Values estimated by a neural network for known or invented materials

[ML-r2SCAN meta-GGA] C8 Cu7 Y4 Zn1 (R-3m): ΔEf = -0.20 eV per atom
[ML-r2SCAN meta-GGA] Lu4 Te5 (R-3): ΔEf = -1.47 eV per atom
[ML-r²SCAN+rVV10] BiInTe2 (R-3m): ΔEf = -0.28 eV per atom
[ML-r2SCAN meta-GGA] Co1 Cu1 S4 Sn1 (Imma): ΔEf = -0.51 eV per atom
[ML-r2SCAN meta-GGA] YCuSi (Imm2): ΔEf = -0.68 eV per atom
[ML-r2SCAN meta-GGA] Dy2Cu3Zn (Cm): ΔEf = -0.29 eV per atom
[ML-optB86b-vdW] Pt14 Ta1 V1 (P4/mmm): ΔEf = -0.34 eV per atom
[ML-r2SCAN meta-GGA] YbPb3 (Pm-3m): ΔEf = -0.39 eV per atom
[ML-r2SCAN meta-GGA] Co3 Ir1 Pd3 (P63/m): ΔEf = 0.05 eV per atom
[ML-r²SCAN+rVV10] Ag1 Bi2 In1 (P4/mmm): ΔEf = 0.12 eV per atom
[ML-r2SCAN meta-GGA] Al2 Co3 Zn1 (Cmcm): ΔEf = -0.27 eV per atom
[ML-r²SCAN+U] Al1 Mg7 Ni1 O16 Zn7 (Pnma): ΔEf = -2.32 eV per atom